Learned estimates of DFT results (not first-principles results).

Crystal; Symmetry; Functional; Bulk modulus [GPa]
Cu2RuO4; P-1; ML-GGA-PBEsol; 156
rhombohedral Sn2TaPtCa2; R-3m, #166; ML-r²SCAN; 70
tetragonal RuNiZr2Sb2; I-42d, #122; ML-r²SCAN; 142
cubic Hf3Sr24GeO32; Pm-3m, #221; ML-r²SCAN; 96
CuBiSb2; C2/m; ML-r2SCAN+rVV10; 55
tetragonal SnNb3B2; I-42m, #121; ML-r²SCAN; 188
CeNiSb; Pnma; ML-r²SCAN; 81
trigonal Cd6Tb3Si5Sb15; P-3m1, #164; ML-r²SCAN; 49
HoScAl4Co6; Cccm; ML-GGA-PBEsol; 155
triclinic AlTa4Ti2; P-1, #2; ML-r²SCAN; 159
monoclinic BrKCl2; Cm, #8; ML-r2SCAN+rVV10; 15
orthorhombic MnIr31Hf16; Fmm2, #42; ML-r²SCAN; 262